Values estimated by a neural network for real and hypothetical materials:

ML-DFT-r2SCAN predicts that RbLiHgTe₂ [I4̄m2, no. 119] has an electronic contribution to the dielectric constant from r2SCAN of 6.80.